Estimates from a network trained on simulations for materials that may not exist (not first-principles results).

Task: estimate the ML-HSE06 hybrid DFT result for amorphous Ge28Si11Se61 (remark: a learned potential made the glass).
Answer: estimated Eg (without band tails) 2.29 eV

Q: What does ML-r2SCAN meta-GGA give for melt-quenched amorphous Ge-O-N (N/(N+O) = 0.37) (remark: a learned potential made the glass)?
A: The estimated bandgap energy with band tails included is 2.48 eV.